# Learned estimates of DFT results for known or invented materials (not first-principles results)

Task: estimate the ML-HSE06 with spin–orbit coupling result for Al0.75Ga0.25As0.4375P0.5625/GaAs on GaAs(110) (remark: this method failed a lab check).
Answer: electron barrier from the first layer into the second -0.1 eV

Q: What does ML-HSE06 with spin–orbit coupling give for the interface of InGaP (In fraction 0.25) with In<sub>0.125</sub>Al<sub>0.875</sub>As<sub>0.9375</sub>P<sub>0.0625</sub>, strained to GaAs (001) (remark: this method failed a lab check)?
A: The electron barrier from the first layer into the second is -0.1 eV.

Q: What does ML-HSE06 with spin–orbit coupling give for the interface of ZnSe with InAsP (P fraction 0.3125), strained to InP (001) (remark: this method failed a lab check)?
A: The electron barrier from the first layer into the second is -0.6 eV.

Task: estimate the ML-HSE06 with spin–orbit coupling result for In0.3125Ga0.6875As0.375Sb0.625/Hg0.25Cd0.75Se on ZnTe(001) (remark: this method failed a lab check).
Answer: electron barrier from the first layer into the second -0.5 eV

Task: estimate the ML-HSE06 with spin–orbit coupling result for InAs0.375P0.625/MgSe on InP(001) (remark: this method failed a lab check).
Answer: electron barrier from the first layer into the second 0.9 eV

Task: estimate the ML-HSE06 with spin–orbit coupling result for Ge/In0.6875Al0.3125As on Ge(110) (remark: this method failed a lab check).
Answer: electron barrier from the first layer into the second -0.2 eV

Task: estimate the ML-HSE06 with spin–orbit coupling result for InAs0.625P0.375/In0.625Al0.1875Ga0.1875As on In0.25Ga0.75As(001) (remark: this method failed a lab check).
Answer: electron barrier from the first layer into the second 0.2 eV

Q: What does ML-HSE06 with spin–orbit coupling give for the interface of InGaSb (In fraction 0.1875) with In<sub>0.125</sub>Al<sub>0.6875</sub>Ga<sub>0.1875</sub>Sb, strained to GaSb (001) (remark: this method failed a lab check)?
A: The electron barrier from the first layer into the second is 0.5 eV.

Task: estimate the ML-HSE06 with spin–orbit coupling result for the interface of GaAsSb (Sb fraction 0.9375) with GaSb, strained to GaAs (001) (remark: this method failed a lab check).
Answer: electron barrier from the first layer into the second 0.0 eV

Q: What does ML-HSE06 with spin–orbit coupling give for the interface of InGaP (In fraction 0.4375) with GaAsSb (Sb fraction 0.25), strained to GaAs (001) (remark: this method failed a lab check)?
A: The electron barrier from the first layer into the second is -0.2 eV.

Q: What does ML-HSE06 with spin–orbit coupling give for the interface of InGaAs (In fraction 0.5625) with AlSb, strained to InP (001) (remark: this method failed a lab check)?
A: The electron barrier from the first layer into the second is 0.9 eV.

Task: estimate the ML-HSE06 with spin–orbit coupling result for AlP/In0.3125Al0.5Ga0.1875As0.25P0.75 on Al0.3125Ga0.6875P(001) (remark: this method failed a lab check).
Answer: electron barrier from the first layer into the second 0.2 eV

Q: What does ML-HSE06 with spin–orbit coupling give for Al0.8125Ga0.1875N/Cd0.25Zn0.75O on Cd0.25Zn0.75O(0001) (remark: this method failed a lab check)?
A: The electron barrier from the first layer into the second is -1.6 eV.

Task: estimate the ML-HSE06 with spin–orbit coupling result for the interface of In<sub>0.875</sub>Ga<sub>0.125</sub>As<sub>0.125</sub>P<sub>0.875</sub> with InGaAs (In fraction 0.3125), strained to GaAs (001) (remark: this method failed a lab check).
Answer: electron barrier from the first layer into the second -0.1 eV

Task: estimate the ML-HSE06 with spin–orbit coupling result for the interface of HgZnS (Hg fraction 0.5) with AlP, strained to Ge (110) (remark: this method failed a lab check).
Answer: electron barrier from the first layer into the second 0.8 eV

Q: What does ML-HSE06 with spin–orbit coupling give for the interface of InAlP (In fraction 0.625) with InAsP (P fraction 0.8125), strained to InP (110) (remark: this method failed a lab check)?
A: The electron barrier from the first layer into the second is -0.4 eV.

Q: What does ML-HSE06 with spin–orbit coupling give for InAs0.875P0.125/In0.875Ga0.125As0.6875P0.3125 on InP(001) (remark: this method failed a lab check)?
A: The electron barrier from the first layer into the second is 0.1 eV.

Task: estimate the ML-HSE06 with spin–orbit coupling result for the interface of InAs with In<sub>0.625</sub>Ga<sub>0.375</sub>As<sub>0.5625</sub>Sb<sub>0.4375</sub>, strained to In<sub>0.25</sub>Al<sub>0.75</sub>Sb (001) (remark: this method failed a lab check).
Answer: electron barrier from the first layer into the second 0.2 eV

Task: estimate the ML-HSE06 with spin–orbit coupling result for In0.375Ga0.625As/Ga0.625Al0.375P on GaAs(110) (remark: this method failed a lab check).
Answer: electron barrier from the first layer into the second 0.4 eV

Task: estimate the ML-HSE06 with spin–orbit coupling result for Zn0.5Cd0.5Te/Hg0.6875Cd0.3125Te on CdTe(001) (remark: this method failed a lab check).
Answer: electron barrier from the first layer into the second -1.0 eV

Q: What does ML-HSE06 with spin–orbit coupling give for InAs0.8125P0.1875/In0.1875Al0.8125Sb on In0.25Al0.75Sb(001) (remark: this method failed a lab check)?
A: The electron barrier from the first layer into the second is 1.5 eV.

Q: What does ML-HSE06 with spin–orbit coupling give for the interface of Al<sub>0.75</sub>Ga<sub>0.25</sub>As<sub>0.4375</sub>Sb<sub>0.5625</sub> with InAsP (P fraction 0.6875), strained to InP (110) (remark: this method failed a lab check)?
A: The electron barrier from the first layer into the second is -0.8 eV.

Q: What does ML-HSE06 with spin–orbit coupling give for In0.0625Al0.9375As0.5P0.5/Al0.0625Ga0.9375As on InP(110) (remark: this method failed a lab check)?
A: The electron barrier from the first layer into the second is -0.4 eV.

Task: estimate the ML-HSE06 with spin–orbit coupling result for the interface of GaPSb (Sb fraction 0.5625) with AlAsSb (Sb fraction 0.1875), strained to InP (001) (remark: this method failed a lab check).
Answer: electron barrier from the first layer into the second -0.1 eV